Estimates from a network trained on simulations for real and hypothetical materials:

Calculations on the crystalline Nb3Re/ZrO2 interface, with 7 O/nm² at the interface with ML-DFT-r2SCAN (remark: a learned potential made the glass) yield a work of separation with slabs frozen at the interface geometry of 3.28 J/m².
Calculations on amorphous In0.13Si0.09As0.56Te0.22 with ML-r2SCAN with HSE06's shift (remark: a learned potential made the glass; this method failed a lab check) yield an estimated optical band gap Eg from the Tauc plot of 0.75 eV.
With ML-DFT-PBEsol, we obtain for OScY3 (space group Pm-3m, no. 221) an electron-phonon resistivity at 300 K of 72 μΩ·cm.
With ML-r2SCAN with HSE06 band edges, we obtain for AlGaAs2 (001) contacted by CaSn3 (remark: this method failed a lab check) an n-type SBH of 0.75 eV.